# Properties predicted by machine learning for materials that may not exist

ML-HSE06 with spin–orbit coupling run on junction between AlP₁₋ₓSbₓ (x = 0.6875) and Zn₀.₀₆₂₅Cd₀.₉₃₇₅S₀.₆₂₅Se₀.₃₇₅ grown on InP(001) (remark: this method failed a lab check) finished: band offset CBM(Zn₀.₀₆₂₅Cd₀.₉₃₇₅S₀.₆₂₅Se₀.₃₇₅) − CBM(AlP₀.₃₁₂₅Sb₀.₆₈₇₅) = -0.91 eV